Estimates, from a fitted model

Table. ML-estimated band-gap energy [electron volts].
Mg₄Ta₁.₈₈V₀.₁₂O₉ = 4.59
NaB₃P₂Se₁₀ = 2.52
Sn₀.₉₆Ge₀.₀₄Se = 0.85
Ba₆LaNbI₆O₇ = 3.35
LaBi₂BrO₄ = 2.22
MoAs₆Ru₇Se₂₅ = 1.01
Nd₂Hf₀.₉₇Zr₀.₀₃S₅ = 1.54
KAlSn3HgTe6 = 0.78
ClF₅ = 5.02
Cs₂CeGeCu₂S₆ = 1.86
Li2ZrF2(SO3)2 = 5.26
NaAs₄Ag₁₁Se₁₆ = 1.21
Cs2MgSi3Se8 = 2.90
Si₂O₃ = 5.61
Ti₀.₉₂Ta₀.₀₈O₂ = 3.33
AsCd3InS6 = 2.33
AgGaSeS0.99Te0.01 = 2.19
CdLa₂MnS₅ = 1.81
CsVZnO4 = 3.56
In0.1SMg0.9 = 4.23
ZrSnTe₆ = 0.47
Ag₂HgSnS₄ = 1.38
NaBeH₃ = 5.37
Sr₂BeSe₃ = 3.32
SrYb₂Se₄ = 1.81
Tb₄Y₄AlSbS₁₅ = 2.16
RbSn₂AsS₆ = 2.29
Na₂Cd₃Sn₂S₈ = 2.50
Na2CdSiSe4 (space group I-4) = 2.66
Ba₁.₂OSnSr₁.₈ = 0.52
In₀.₀₅Al₀.₉₅As = 2.23
Zn₀.₈₅Ba₀.₁₅Se = 2.56